Estimates, from a fitted model

# ML-estimated Young's modulus [GPa]; ML-estimated volume per atom [Å³]
CeSi₅Ni₆Hg₃, 164 14.9
CoLaSi₂, 161 17.9
Lu₃CrPAu, 124 21
VMoAu, 216 15.4
I4/mmm TmSi₂P₂, 143 19.0
YBTeO₂, 47.1 20
Cr₀.₁₃O₀.₈₇N₀.₉₇, 21.9 14.8
Fe₆C₇, 281 8.5
Fm3̄m Ti₀.₃₃V₀.₆₇C, 478 9.5
Cd₀.₄₅Zn₂.₅₅P₂, 87 18.6
Fm-3m TaC0.846Si0.094, 436 11.6
Fm-3m TiNb4C0.7In0.3N4, 380 11.1
VNbW, 182 16.0
Ga8Co, 113 17.0
R3̄m Sb₁.₈Bi₀.₂Te₂Se, 51 30
TmN₂, 265 11.3
Zr₂SbSi₂In, 166 19.9
Pnnm Co₂Sb₃, 156 19.2
Cu₃Lu₂O₆, 158 11.8
MoC, 546 10.3
Hf₂Zr₃C₂N₃, 419 12.3
Sn₆SrTa₃, 125 23
Ce2S12P7, 41.2 23
Mn2.76Fe0.21Pt0.73Sc0.3, 189 14.2
NaB₃H₁₁N, 17.7 9.3
Al₀.₈Co₅.₉₄₀₈Ni₀.₃₇₉₂W₀.₈₈, 277 11.5
Sm₂SrFe₂O₇, 188 12.6
CrCoNi0.98Pd0.02, 237 11.4
Ni₁.₅Rh₀.₅P, 186 11.5
In₈Cu₅, 79 19.2
Sn44Rh8, 82 24
Rb₃SrAu₃O₇, 46.7 19.2